Estimates, from a fitted model

Columns: ML-estimated volume per atom [Å³]; ML-estimated thermal conductivity [W/(m K)]; ML-estimated bulk modulus [GPa]
SrTeS2O9 13.6 1.2 43.3
Pr4Te3Cl3N 27 0.9 50.0
LiBaN 20 2.0 42.6
Cu11SeCl11 19.8 0.62 43.0
MgCuPdO4 10.7 5.2 140
Sr8H7ClFNO 18.8 1.4 42.2
HfC6O4 (P2/c) 15.8 7.0 30.2
RbSr4B3O9 (Pnma) 14.3 1.7 66